Crystal & Space group & Case & Functional & Result \\
\hline
Sr2MnPtO6 & #87 & at 300 K & ML-r2SCAN+U & lattice contribution to thermal conductivity in the isotopically pure limit 3.19 W/(m K) \\
SnBaS3 & #62 & at 300 K & ML-DFT-r2SCAN & lattice contribution to thermal conductivity in the isotopically pure limit 2.44 W/(m K) \\
Y4AgBiSe8 & R3m & at 300 K & ML-r2SCAN+rVV10 & lattice contribution to thermal conductivity in the isotopically pure limit 1.33 W/(m K) \\
BaSiMo2O9 & #15 & - & ML-r2SCAN+rVV10 & average LTC at room temperature excluding isotope scattering, from r2SCAN Boltzmann transport calculations 1.24 W/(m K) \\
ZnInSbS & #120 & at 300 K & ML-r2SCAN+rVV10 & lattice contribution to thermal conductivity in the isotopically pure limit 6.4 W/(m K) \\
Li2EuGeS4 & #121 & at 300 K & ML-DFT-r2SCAN & lattice contribution to thermal conductivity in the isotopically pure limit 2.69 W/(m K) \\
Gd3TlO6 & Cm & at 300 K & ML-DFT-r2SCAN & lattice contribution to thermal conductivity in the isotopically pure limit 4.0 W/(m K) \\
orthorhombic AgGaS2 & - & - & ML-DFT-r2SCAN & average LTC at room temperature excluding isotope scattering, from r2SCAN Boltzmann transport calculations 1.01 W/(m K) \\
ordered Ba0.5Sr0.5In2O4 & #26 & - & ML-DFT-r2SCAN & average LTC at room temperature excluding isotope scattering, from r2SCAN Boltzmann transport calculations 2.88 W/(m K) \\
BeZn2SnP2Te2 & #3 & - & ML-r2SCAN+rVV10 & average LTC at room temperature excluding isotope scattering, from r2SCAN Boltzmann transport calculations 18.4 W/(m K) \\
RbIO3 & #31 & temperature: 300 & ML-DFT-r2SCAN & average LTC at room temperature excluding isotope scattering, from r2SCAN Boltzmann transport calculations 0.95 W/(m K) \\
CsZnAs & #194 & - & ML-r2SCAN+rVV10 & average LTC at room temperature excluding isotope scattering, from r2SCAN Boltzmann transport calculations 3.3 W/(m K) \\